formula & symmetry & system & theory & remark & result \\
\hline
Ga$_7$As$_3$O$_{18}$ & P$\bar{1}$ & point defect Si$_\text{As}$ & an ML model of the study of a defect (r2SCAN+rVV10, against HSE06's band edges, with one trapped carrier's self-interaction removed) & further charges may be stable & defect's formation energy in mid-gap, under the growth that favours it 1.3 eV \\
InGaSb$_2$ & P$\bar{4}$m2 & point defect Y$_\text{Sb}$ & an ML model of the study of a defect (r2SCAN+rVV10, against HSE06's band edges) & further charges may be stable & defect's formation energy in mid-gap, under the growth that favours it 2.8 eV \\
GeO & Pca21 & interstitial H, in the growth that favours it most & ML-r2SCAN+rVV10 with HSE06 band edges & further charges may be stable & formation energy with Fermi level in mid gap 1.7 eV \\
MgZnS$_2$ & I$\bar{4}$2d & point defect As$_\text{S}$, under the most favorable growth conditions for the defect & ML-r2SCAN with HSE06 band edges & further charges may be stable & formation energy with Fermi level in mid gap 1.3 eV \\
ScAl3N4 & Pmn21 & interstitial Li & an ML model of the study of a defect (r2SCAN, against HSE06's band edges) & further charges may be stable & defect's formation energy in mid-gap, under the growth that favours it 0.3 eV \\
SrCaZnP2 & Cmc21 & Ni on Ca's site, in the growth that favours it most & ML-r2SCAN with HSE06 band edges & further charges may be stable & formation energy with Fermi level in mid gap 1.9 eV \\
anti-K2NiF4-type Ca$_4$Bi$_2$O & - & point defect La$_\text{Ca}$, under the most favorable growth conditions for the defect & ML-r2SCAN+rVV10 with HSE06 band edges & further charges may be stable & formation energy with Fermi level in mid gap -0.1 eV \\
HfTe$_8$Br$_6$ & P$\bar{1}$ & point defect S$_\text{Br}$ & an ML model of the study of a defect (r2SCAN+rVV10, against HSE06's band edges, with one trapped carrier's self-interaction removed) & further charges may be stable & defect's formation energy in mid-gap, under the growth that favours it 0.6 eV \\